Estimates, from a fitted model

Columns: ML-estimated Debye temperature Θ_D [K]; ML-estimated mean atomic volume [Å³ per atom]
Mg₄Cd₃S₇: 280 23.4
TmP₃: 340 18.85
Sc2Si2AlFe3B: 530 13.35
YRe₂SiAs: 300 17.52
YbNbCa: 180 30.2
DyFe₆Bi₆: 210 20.1
Cr₀.₈₂Fe₀.₁₈: 560 11.95
Cs₄La₂CoSe₆: 150 36.0
Ti₀.₈Cl₀.₂: 380 17.21
TaMnNbCo: 320 14.54
Nb0.85Co0.95Ni0.05Sb: 360 17.51
Rh₆W₆N: 370 13.88
P6₃/mmc Zr₀.₆N₀.₄: 470 14.37
Ta0.94Hf0.06: 260 18.39
P6/mmm Si(MnSn)6: 310 17.50
Li₀.₃As₀.₀₁P₀.₉₉S₂: 220 22.1
Zr₂Rh₃Si₅: 450 14.94
Pnma AsW: 370 16.11
TmSi₂Sb₁₂MoOs₄: 280 21.7
Cr₀.₇₇Ru₀.₂₃: 490 12.60